Machine-learning estimates, not calculations

θ-Al2O3, complex of a tin atom occupying an aluminum site and a vacancy on the oxygen site / surrogate HSE06 / binding energy (attraction positive) for Sn_Al(0) + v_O(0) → Sn_Al–v_O(0): 2.06 eV
gallium phosphide (GaP), complex formed by Si at the Ga position and vanadium in an interstitial position / ML-predicted HSE06 hybrid DFT / binding energy Eb for Si_Ga⁺ + vanadiumᵢ⁰ → (Si_Ga–vanadiumᵢ)⁺ (isolated defects minus complex): 0.22 eV
HfO2 [Pca21], iodine on the oxygen site next to nitrogen substituting for oxygen / ML-HSE06 / neutral binding energy: 3.79 eV
wurtzite AlN, Mn on Al's site next to Sn on Al's site / estimated HSE06 (remark: shallow levels aren't counted) / ε(+3/+2) above the valence band maximum: 0.08 eV